* ErGa3 on α-Ga2O3(0001): ML-r2SCAN with HSE06 band edges (remark: this method failed a lab check; 4f levels left out) ΦBn 0.16 eV